Q: What does ML-r²SCAN+rVV10 give for amorphous 39SiO₂-29ZnO-22WO₃-10SnO₂ (mol%) (remark: a learned potential made the glass)?
A: The formation energy per atom is -2.3 eV per atom.

Task: estimate the ML-r2SCAN result for In4Pt2O5 [Cmmm].
Answer: predicted energy band gap 0.0 eV

Task: estimate the ML-r2SCAN result for CoIr₆Rh₅ [#71].
Answer: predicted energy band gap 0.0 eV

Task: estimate the ML-r2SCAN result for Ge₂Mg₆O₈Se₄Si [#85].
Answer: κL (avg., isotopically pure, 300 K, r2SCAN-BTE) 3 W/m-K

Q: What does ML-r²SCAN with hybrid band edges give for single-layer MoS₂ with a Nb₀.₇Ga₀.₃O₂.₂ overlayer (remark: a learned potential made the glass; this method failed a lab check)?
A: The electron barrier height is 0.7 eV.

Q: What does ML-r2SCAN give for the (10-10) surface of SrTi2Ag2O6 [P31c] (from the bulk band edges)?
A: The E_vac − E_VBM is 5.6 eV.

Q: What does ML-r2SCAN give for Ti at infinite dilution in Sn [#141]?
A: The enthalpy of solution from the pure element is 0.6 eV.

Q: What does ML-HSE06 give for amorphous Si₀.₉₉Mg₀.₀₁O₁.₆₂₆N₀.₂₄₃ (remark: a learned potential made the glass)?
A: The predicted band gap including tail states is 5.1 eV.

Q: What does ML-r2SCAN give for CFe₄Pt₂ [#65]?
A: The G-modulus is 75 GPa.

Q: What does ML-r²SCAN+rVV10 give for Cl₉Sb₂ [#164]?
A: The predicted energy band gap is 0.0 eV.

Task: estimate the ML-r2SCAN result for Cs₂F₅OTiTl [#107].
Answer: ΔEf -3.1 eV per atom

Q: What does ML-r²SCAN+rVV10 give for amorphous In50Sb28Zn22 oxide (remark: a learned potential made the glass)?
A: The Young's modulus is 104 GPa.

Task: estimate the ML-r²SCAN+rVV10 result for Fd-3m La2Hf2O7(110) on Pmn21 Ag3AsS4(010) (remark: this method failed a lab check).
Answer: work of separation 0.5 J m⁻²

Task: estimate the ML-r2SCAN result for Al₃Ba₄Ni₂Se₁₂ [#5].
Answer: κL (avg., isotopically pure, 300 K, r2SCAN-BTE) 0.7 W/m-K

Task: estimate the ML-r2SCAN result for BaF₅OV [#57].
Answer: average electron effective mass 22 m₀

Q: What does ML-r²SCAN with HSE06's shift give for amorphous 96.4SiO₂-3.6P₂O₅ (mol%) (remark: a learned potential made the glass; this method failed a lab check)?
A: The predicted Tauc gap is 8.0 eV.

Q: What does ML-r²SCAN with HSE06's shift give for amorphous Al85Si11P4 oxide (remark: a learned potential made the glass; this method failed a lab check)?
A: The predicted Tauc gap is 5.8 eV.

Q: What does ML-r²SCANh give for K2CdSnTeSeS2 [P1]?
A: The predicted energy band gap is 2.8 eV.

Task: estimate the ML-r2SCAN result for V3Cr on amorphous HfO2 (remark: a learned potential made the glass).
Answer: work of adhesion Wad for rigid separation 3.4 J m⁻²

Task: estimate the ML-r2SCAN result for the (20-21) face of LuMo₂O₈Rb [#164].
Answer: E_vac − E_VBM 7.6 eV

Q: What does an ML model of a dielectric-dependent hybrid + SOC give for the junction between NaTa₀.₅Sb₀.₅O₃ and LaAl₀.₇₅Sc₀.₂₅O₃ (substrate: K₀.₅Ag₀.₅Ta₀.₇₅Sb₀.₂₅O₃(001)) (remark: this method failed a lab check)?
A: The ΔEv (first layer relative to the second layer) is -0.5 eV.

Task: estimate the ML-r²SCAN+rVV10 result for tetragonal NbAs(103) grown on trigonal PtSe₂(0001) (remark: this method failed a lab check).
Answer: work of separation 0.5 J m⁻²

Task: estimate the ML-r²SCAN+U result for LuMgNi₃O₉Ru [#147].
Answer: ΔEf -1.8 eV per atom

Task: estimate the ML-r²SCAN+rVV10 with HSE06 band edges result for the TaN(10-10) [P-62m]/cubic RbBr(100) interface (remark: this method failed a lab check).
Answer: Schottky barrier height for electrons 0.9 eV